ML estimates for materials that may not exist (not first-principles results)

| Formula | Symmetry | Functional | Ionization potential [eV] |
|---|---|---|---|
| Np2Sc2Li2O9 (10-10) | P-3c1 | ML-r2SCAN meta-GGA | 4.46 |
| TeGaSi2O6 (1 1 -1) | C2/c | ML-r2SCAN meta-GGA | 6.11 |
| trimagnesium diantimonide (1 0 1) | P4_2/nmc | ML-r2SCAN meta-GGA | 4.41 |
| WGa3N5 (1 0 0) | P2_1 | ML-r2SCAN meta-GGA | 5.86 |
| Al2K2P2O7 (0001) | P-3m1 | ML-r2SCAN meta-GGA | 4.56 |
| Al2BiO4 (1 0 0) | P4/nnc | ML-r²SCAN+rVV10 | 5.52 |
| Al2FrSbTe2 (1 1 2) | P-4m2 | ML-r²SCAN+rVV10 | 4.71 |
| sodium digermanate (0 0 1) | C2/m | ML-r2SCAN meta-GGA | 5.20 |